CrFe4S8V (Pnma, orthorhombic) was studied in ML-DFT-r2SCAN, where its colour CIELAB (L*) equals 67.8.
In12Rh4Ti (Im-3m, cubic) was studied in ML-DFT-r2SCAN, where its colour CIELAB (L*) equals 79.2.